# A fitted model's guesses for real and hypothetical materials (not calculations)

When the point defect V_{P} in AlC2P (space group Pmc2_1) is calculated with ML-r²SCAN with HSE06 band edges (remark: further charges may be stable), the charge-state transition level (0/+) referenced to the VBM is 1.2 eV.
When the (001) surface plane of Sc4SeO5 (space group C2/m) (from the bulk band edges) is calculated with ML-r²SCAN, the ionisation energy is 5.9 eV.
We ran ML-r²SCAN on Pr4C2Br5 (space group Immm) and found that its room-temperature resistivity is 167 uOhm cm.
We ran ML-r²SCAN on TiCoCuZn (space group F-43m) and found that its formation enthalpy is -0.2 eV/atom.
When amorphous Te0.42Nb0.26Ta0.26Mg0.06Ox is calculated with ML-r²SCAN (remark: a learned potential made the glass), the total dielectric constant (electronic + ionic) is 22.
We ran an ML model of the study of adsorption in HSE06+D4 (starting from r²SCAN+rVV10's structures) on the (001) surface plane of Ag2MgSiTe4 (space group I-42m) and found that its ΔE_C* (HSE06+D4) is 4.7 eV.
When ThMg12Ti3Ir8O36 (space group P63/mmc) is calculated with ML-r²SCAN, the bulk modulus B is 184 GPa.
We ran ML-r²SCAN+rVV10 on the MoSi2N4 monolayer/Sb(01-12) interface and found that its unrelaxed separation energy per unit area is 0.3 J/m2.
When the Ga0.9375In0.0625P/Al0.625Ga0.375P0.75Sb0.25 heterojunction, (001) orientation, at the in-plane lattice constant of AlAs0.25P0.75 is calculated with ML-HSE06 with spin–orbit coupling (remark: this method failed a lab check), the valence band offset Ev(In0.0625Ga0.9375P) − Ev(Al0.625Ga0.375P0.75Sb0.25) is -0.4 eV.
When Ba2ErCu4O8 (space group Cmmm) is calculated with ML-r²SCAN (remark: 4f levels left out), the estimated energy gap is 0.0 eV.
We ran ML-r²SCAN+U on Zn4In2S7 (space group P2_1/c) and found that its estimated energy gap is 2.0 eV.
We ran ML-r²SCAN+rVV10 on Co(0001)/C54-type TiSi2(010) (remark: this method failed a lab check) and found that its work of separation (WoS) is 3.8 J/m2.
We ran ML-r²SCAN with HSE06 band edges on Te vacancy in ZnCd2Si3Te3Au6Se9 (space group Cm) (in the growth that favours it most) (remark: further charges may be stable) and found that its E_form (EF at midgap) is 1.5 eV.
We ran ML-r²SCAN+rVV10 with HSE06 band edges on a Cmce KO(111)/P-3m1 HfSe2(0001) heterostructure and found that its valence band offset Ev(KO) − Ev(HfSe2) is -0.1 eV.
When F-43m AgI(110) on P42/nmc HfO2(001) is calculated with ML-r²SCAN+rVV10 (remark: this method failed a lab check), the work of interfacial separation is 0.3 J/m2.
We ran ML-r²SCAN+rVV10 on Ia-3 Y2O3(110) with a R-3 CaPdF6(01-12) overlayer (remark: this method failed a lab check) and found that its work of interfacial separation is 1.1 J/m2.
When BaPdScS3 (space group Cmcm) is calculated with ML-r²SCAN, the shear modulus is 27 GPa.
When Mg5Fe4IrPd20 (space group Immm) is calculated with ML-r²SCAN, the estimated energy gap is 0.0 eV.
We ran ML-r²SCAN on Lu2Bi2Hf3O12 (space group P-1) and found that its hole effective mass is 3.2 m_e.
When amorphous As35Sb10Se55 is calculated with ML-r²SCAN+D3 (remark: a learned potential made the glass), the energy of formation (E_form) is 0.0 eV/atom.
We ran ML-HSE06+D3 on MoSb (space group F-43m) and found that its estimated energy gap is 0.1 eV.
When the (101) surface plane of YRh2Ge2 (space group I4/mmm) is calculated with ML-r²SCAN, the surface energy γ is 1.7 J/m2.
We ran ML-r²SCAN+rVV10 on P2_1/c La2SiO5(100) with a C2/m Ni3Sn4(001) overlayer (remark: this method failed a lab check) and found that its work of interfacial separation is 0.9 J/m2.
We ran ML-r²SCAN on amorphous SiO2/HfO2 with an oxide layer of 50% Nb and 50% Pa, at 3.6×10¹⁴ cations/cm² (remark: a learned potential made the glass; this method failed a lab check; the HfO2 is largely crystalline) and found that its threshold-voltage change (ΔVTH) is -0.20 V.
We ran ML-r²SCAN+rVV10 with HSE06 band edges on the point defect N_{S} in Ga2TeS4 (space group I4/m) (remark: further charges may be stable) and found that its charge-state transition level (-/0) referenced to the VBM is 0.6 eV.
We ran ML-r²SCAN+rVV10 on the MoTe2 monolayer/Rh(100) interface and found that its unrelaxed separation energy per unit area is 1.8 J/m2.
When amorphous Zr0.8Er0.2O1.9 on Ge7Sn is calculated with ML-r²SCAN with hybrid band edges (remark: a learned potential made the glass; this method failed a lab check; 4f levels left out), the electron barrier height is 2.7 eV.
When PdCoO2 on Si(001) is calculated with ML-r²SCAN with HSE06 band edges (remark: this method failed a lab check), the n-type Schottky barrier is 0.3 eV.
We ran an ML model of the study of a defect (r²SCAN, against HSE06's band edges) on the point defect Ag_{Mg} in magnesium orthovanadate (space group Cmce) (remark: further charges may be stable) and found that its defect formation energy (DFE) with EF at the center of the band gap, under defect-favoring growth conditions is 1.4 eV.
We ran ML-r²SCAN on the Rh2Si/AlGaN2(0001) interface and found that its interface energy per unit area is 1.8 J/m2.
We ran ML-r²SCAN on amorphous Ge0.49Ti0.25Zr0.19Nb0.07Ox (remark: a learned potential made the glass) and found that its total dielectric constant (electronic + ionic) is 13.
When amorphous ZrLuOx (Zr:Lu = 87:13) is calculated with ML-r²SCAN (remark: a learned potential made the glass), the total dielectric constant (electronic + ionic) is 23.